# Properties predicted by machine learning for materials that may not exist

| Formula | Symmetry | Method | CBM effective mass [m₀] |
|---|---|---|---|
| SrGaAg3TeSe6 | P-1 | ML-DFT (r2SCAN) | 0.40 |
| Ga12H12O3SeMo | P-1 | ML-r2SCAN+rVV10 | 0.93 |